Estimated by a model fitted to DFT

With estimated hybrid DFT (HSE06), we obtain for a niobium–magnesium defect pair (Nb(Sc)–Mg(Sc)) in bixbyite O3Sc2 a binding energy E_b (energy released on pairing) for Mg(Sc)[-] + Nb(Sc)[+] ⇌ (Mg(Sc)-Nb(Sc))[0] of 0.35 eV.
Calculations on a rhenium–magnesium defect pair (Re(Zr)–Mg(Hf)) in HfO4Zr (No. 7) (ordered alloy phase) with estimated hybrid DFT (HSE06) yield a binding energy E_b (energy released on pairing) for Mg(Hf)[2-] + Re(Zr)[0] ⇌ (Mg(Hf)-Re(Zr))[2-] of 0.14 eV.
With ML-predicted hybrid DFT (HSE06), we obtain for a nitrogen–vacancy defect pair (N(i)–V(Si)) in Si a binding energy E_b (energy released on pairing) for neutral pair from neutral constituents of 2.83 eV.
With ML-predicted hybrid DFT (HSE06), we obtain for a titanium–tin defect pair (Ti(Sn)–Sn(O)) in rutile O2Sn (No. 136) a binding energy E_b (energy released on pairing) for Sn(O)[4+] + Ti(Sn)[0] ⇌ (Sn(O)-Ti(Sn))[4+] of 1.32 eV.
With ML-estimated hybrid DFT (HSE06), we obtain for a vacancy–carbon defect pair (V(O)–C(O)) in argutite (GeO2) a binding energy E_b (energy released on pairing) for C(O)[-] + V(O)[2+] ⇌ (C(O)-V(O))[+] of 1.64 eV.
Calculations on a rhenium–germanium defect pair (Re(Si)–Ge(Si)) in beta-N4Si3 (No. 176) with ML-estimated hybrid DFT (HSE06) yield a binding energy E_b (energy released on pairing) for neutral pair from neutral constituents of 0.04 eV.
Calculations on a lanthanum–boron defect pair (La(Al)–B(Al)) in AlN with estimated hybrid DFT (HSE06) yield a binding energy E_b (energy released on pairing) for B(Al)[+] + La(Al)[+] ⇌ (B(Al)-La(Al))[2+] of 0.51 eV.
Calculations on a hafnium–carbon defect pair (Hf(Ga)–C(N)) in GaN with ML-estimated hybrid DFT (HSE06) yield a binding energy E_b (energy released on pairing) for neutral pair from neutral constituents of 2.91 eV.